Surrogate-model predictions

With estimated r²SCAN+rVV10, we obtain for α-V<sub>2</sub>C(010) deposited on fcc Co(111) a work of separation of 4.64 J/m².
With estimated r²SCAN+rVV10, we obtain for bcc W(111) deposited on A15 Nb<sub>3</sub>Au(111) a work of separation of 6.27 J/m².
Calculations on hexagonal BeO(10-10) deposited on antifluorite Mg<sub>2</sub>Si(110) with estimated r²SCAN+rVV10 yield a work of separation of 1.31 J/m².
Calculations on orthorhombic Ba<sub>2</sub>ZnAs<sub>2</sub>(010) deposited on half-Heusler YPtSb(100) with estimated r²SCAN+rVV10 yield a work of separation of 1.3 J/m².